# Predictions of a model fitted to DFT for known or invented materials

Formula & Symmetry & Theory & Bulk modulus B$_0$ [GPa] \\
\hline
rhombohedral Bi$_3$Ni & R-3m, #166 & ML-r2SCAN+D4 & 47.1 \\